Estimates for ideal, clean interfaces

Within estimated r2SCAN+rVV10, Bi₂Te₃(0001)/NiPS₃(001) is found to have a work of separation of 0.26 J/m².

Se(10-10)/K₂S(111) was studied in estimated r2SCAN+rVV10, where its work of separation equals 0.34 J/m².

Im-3m Ta(110) on Imma BaAg2(112) was studied in estimated r2SCAN+rVV10, where its work of separation equals 2.18 J/m².

Within estimated r2SCAN+rVV10, Sn(100)/BaNiO₃(10-10) (remark: this method failed a lab check: work of separation) is found to have a work of separation of 0.75 J/m².

Within estimated r2SCAN+rVV10, I-42d CuInSe2(101) on Ibam Ba2ZnSb2(011) is found to have a work of separation of 0.81 J/m².

Within estimated r2SCAN+rVV10, I-42m V3S(110) on Cmce P(010) (remark: this method failed a lab check: work of separation) is found to have a work of separation of 1.87 J/m².

FeCo(110)/Cu(111) was studied in estimated r2SCAN+rVV10, where its work of separation equals 3.69 J/m².

Within estimated r2SCAN+rVV10, Ni(111) on top of Mo₂C(111) (ζ-Fe2N type) (remark: this method has passed no lab check, and failed one on pairs that react) is found to have a work of separation of 3.59 J/m².